Estimates for ideal, clean interfaces

ZrMo$_{2}$ (110) deposited on Co$_{2}$MnSi (110) was studied in ML-predicted r2SCAN+rVV10, where its interface separation energy equals 4.27 J/m2.
the Mg (0001)/Mo-terminated cubic perovskite-structured SrMoO$_{3}$ (001) interface was studied in ML-predicted r2SCAN+rVV10 (remark: this method has passed no lab check, and failed one on pairs that react), where its work of interfacial separation per unit area equals 1.52 J/m2.
CuAl$_{2}$ (110) deposited on Nb$_{2}$AlC (0001) was studied in ML-predicted r2SCAN+rVV10, where its interface separation energy equals 4.03 J/m2.
Within ML-predicted r2SCAN+rVV10, Tm$_{2}$O$_{2}$S (01-11) deposited on MgF$_{2}$ (100) is found to have an interface separation energy of 0.81 J/m2.
Within ML-predicted r2SCAN+rVV10, ErMg (110) deposited on Mg$_{2}$Ge (111) (remark: this method failed a lab check: work of separation) is found to have an interface separation energy of 1.46 J/m2.
Within ML-predicted r2SCAN+rVV10, Ti$_{3}$SiC$_{2}$ (0001) deposited on MgSiN$_{2}$ (010) (remark: this method failed a lab check: work of separation) is found to have an interface separation energy of 3.15 J/m2.
Within ML-predicted r2SCAN+rVV10, Mn$_{2}$Au (001) deposited on HgCdO$_{2}$ (100) (remark: this method failed a lab check: work of separation) is found to have an interface separation energy of 3.15 J/m2.
Within ML-predicted r2SCAN+rVV10, HfN (100) deposited on Ni$_{3}$Sn$_{4}$ (100) is found to have an interface separation energy of 2.85 J/m2.